Machine-learning estimates, not calculations

surrogate r2SCAN meta-GGA run on Cu2O [Pn-3m], Al migration by the interstitial mechanism, cuprite, charge +3 finished: migration barrier = 0.71 eV
ML-predicted r2SCAN meta-GGA run on MoS2 [P63/mmc], Al migration by the interstitial mechanism, bulk 2H, charge +3 finished: migration barrier = 1.17 eV
ML-r2SCAN meta-GGA run on GaAs [F-43m], Cr migration by the interstitial mechanism, zinc-blende, charge +2 finished: migration barrier = 0.7 eV
surrogate HSE06 hybrid DFT run on CdTe [F-43m], Ge migration by the interstitial mechanism, zinc-blende, charge 0 finished: migration barrier = 0.55 eV
ML-estimated r2SCAN meta-GGA run on anatase O2Ti, F_i diffusion, singly positive finished: migration barrier = 1.63 eV
ML-estimated r2SCAN meta-GGA run on θ-Al2O3, diffusion of the Mn_Al-V_Al complex, triply negative finished: migration barrier = 2.58 eV
ML-predicted HSE06 hybrid DFT run on monoclinic HfO2, N_i diffusion, triply positive finished: migration barrier = 1.9 eV
surrogate r2SCAN meta-GGA run on 3C-CSi, In_i diffusion, singly positive finished: migration barrier = 2.02 eV